Neural-network predictions for materials that may not exist (not simulated directly)

The point defect Zn_Cu in tetragonal InZn2CuS4 (I-42m, No. 121) was studied in ML-r2SCAN with HSE06 band edges (remark: further charges may be stable), where its (+/0) donor level below the conduction band equals 0.02 eV.
Sn on In's site in Ag2InAlO4 (I-4) was studied in ML-HSE06 hybrid DFT (remark: further charges may be stable), where its (+/0) donor level below the conduction band equals 0.01 eV.
The point defect P_Ga in rhombohedral Ga2AsP (R3m, No. 160) was studied in ML-r2SCAN+rVV10 with HSE06 band edges (remark: further charges may be stable), where its (+/0) donor level below the conduction band equals 0.79 eV.
Within ML-HSE06 hybrid DFT, the point defect Sb_Ge in tetragonal BeMgGe2As4 (I-4, No. 82) (remark: further charges may be stable) is found to have a (+/0) donor level below the conduction band of 0.14 eV.
Within ML-r2SCAN with HSE06 band edges, Cl on O's site in RbSn2(PO4)3 (R-3) (remark: further charges may be stable) is found to have a (+/0) donor level below the conduction band of 1.00 eV.
Within ML-HSE06 hybrid DFT, the point defect Va_O in triclinic Hf3Gd4O12 (P-1, No. 2) (remark: further charges may be stable) is found to have a (+/0) donor level below the conduction band of 1.70 eV.
Within ML-DD-RSH-CAM, Ba on Cs's site in CsLiTe (P4/nmm) (remark: further charges may be stable) is found to have a (+/0) donor level below the conduction band of 0.30 eV.
Within ML-HSE06 hybrid DFT, Fe on Mg's site in MgMoO4 (C2/m) (remark: further charges may be stable) is found to have a (+/0) donor level below the conduction band of 2.31 eV.
The point defect N_O in tetragonal scandium arsenate (ScAsO4) (I4_1/amd, No. 141) was studied in ML-HSE06 hybrid DFT (remark: further charges may be stable), where its (+/0) donor level below the conduction band equals 4.23 eV.
Within ML-HSE06 hybrid DFT, the point defect Mg_Cu in orthorhombic Cu2AgPS4 (Pmn2_1, No. 31) (remark: further charges may be stable) is found to have a (+/0) donor level below the conduction band of 0.17 eV.
The point defect Ge_P in tetragonal SnP2 (P4_32_12, No. 96) was studied in ML-DD-RSH-CAM (remark: further charges may be stable), where its (+/0) donor level below the conduction band equals 1.19 eV.
Within ML-HSE06 hybrid DFT, the point defect As_i in monoclinic Nd2Ca3As4 (C2/c, No. 15) (remark: further charges may be stable; 4f levels left out) is found to have a (+/0) donor level below the conduction band of 0.63 eV.
Within ML-r2SCAN with HSE06 band edges, the point defect C_O in orthorhombic Zn2BaO3 (Immm, No. 71) (remark: further charges may be stable) is found to have a (+/0) donor level below the conduction band of 1.63 eV.
Interstitial O in Ba3(AsO4)2 (R-3m) was studied in ML-r2SCAN with HSE06 band edges (remark: further charges may be stable), where its (+/0) donor level below the conduction band equals 4.95 eV.
Within ML-HSE06 hybrid DFT, S on N's site in GaAl3N4 (Cm) (remark: further charges may be stable) is found to have a (+/0) donor level below the conduction band of 0.19 eV.
F vacancy in KSbF6 (R-3m) was studied in ML-r2SCAN with HSE06 band edges (remark: further charges may be stable), where its (+/0) donor level below the conduction band equals 3.07 eV.
Within ML-HSE06 hybrid DFT, Mo on V's site in Sr3V2O8 (R-3m) (remark: further charges may be stable) is found to have a (+/0) donor level below the conduction band of 1.03 eV.
The point defect La_Al in orthorhombic lanthanum aluminate (LaAlO3) (Pnma, No. 62) was studied in ML-r2SCAN with HSE06 band edges (remark: further charges may be stable), where its (+/0) donor level below the conduction band equals 4.76 eV.
Within ML-DD-RSH-CAM, Ge on P's site in BaP10 (Cmc21) (remark: further charges may be stable) is found to have a (+/0) donor level below the conduction band of 1.40 eV.
The point defect Na_K in tetragonal potassium bifluoride (KHF2) (I4/mcm, No. 140) was studied in ML-r2SCAN with HSE06 band edges (remark: further charges may be stable), where its (+/0) donor level below the conduction band equals 7.23 eV.
Within ML-r2SCAN+rVV10 with HSE06 band edges, the point defect Fe_Th in tetragonal thorium nitride iodide (ThNI) (P4/nmm, No. 129) (remark: further charges may be stable) is found to have a (+/0) donor level below the conduction band of 3.23 eV.
Within ML-r2SCAN+rVV10 with HSE06 band edges, Ti on As's site in Ga4Sb3As (P-43m) (remark: further charges may be stable) is found to have a (+/0) donor level below the conduction band of 0.50 eV.
Within ML-r2SCAN with HSE06 band edges, the point defect Al_Zn in orthorhombic zinc diselenite (ZnSe2O5) (Pbcn, No. 60) (remark: further charges may be stable) is found to have a (+/0) donor level below the conduction band of 1.42 eV.
The point defect Nb_Zr in rhombohedral Zr7Ba2O16 (R-3, No. 148) was studied in ML-r2SCAN with HSE06 band edges (remark: further charges may be stable), where its (+/0) donor level below the conduction band equals 1.19 eV.